Machine-learning estimates, not calculations

Within ML-r2SCAN+rVV10, I4/mcm Fe2B(001)/Fm-3m Co(111) is found to have an interface separation energy of 4.93 J/m2.